Rough figures, taken from calculations and perturbed at random

formula & case & method & remark & barrier to migration along the (0 0 1) plane [eV] \\
\hline
rutile SnO$_2$ & Ta$_\text{i}$ diffusion, 3+ charge state & approximate DFT (r2SCAN) & At the lowest form or the saddle a carrier is only weakly bound, and spreads over much of the supercell & 2.05 \\